Within ML-r2SCAN and HSE06, TlCsSeCl5H (space group P2_1/m, no. 11) is found to have a double refraction of 0.136.
Within ML-DFT-HSE06, TiMn2O6 (space group P-31m, no. 162) is found to have a double refraction of 0.184.
Within ML-DFT-HSE06, OsAg2H6 (space group Fm-3m, no. 225) is found to have a double refraction of 0.006.
CeSrSeS2 (space group Pnma, no. 62) was studied in ML-r2SCANh, of the electrons alone, at long wavelengths, where its double refraction equals 0.211.